Estimates, from a fitted model

ML-estimated highest zone-centre phonon frequency [cm⁻¹]:
FeCSN 2000
trigonal Ca$_{3}$Ta$_{2}$BeS$_{9}$ (P$\bar{3}$m1) 580
triclinic Pt$_{2}$N$_{2}$O (P1) 1000
RhFeF5 590
Sr$_{2}$AgIO$_{6}$ 700
RbPbCl3 180
InSCl 340
LiP(SnO$_{3}$)$_{2}$ 1100